Estimated by a model fitted to DFT

ML-estimated r2SCAN+rVV10 predicts that a film of tetragonal Nb₅Se₄(110) on hexagonal CaIn₂P₂(0001) (remark: this method failed a lab check: work of separation) has an ideal work of separation of 1.2 J/m2.
ML-estimated r2SCAN+rVV10 predicts that a film of tetragonal AlGaAs₂(001) [zincblende (100)] on cubic MgAl₂O₄(100) has an ideal work of separation of 1.43 J/m2.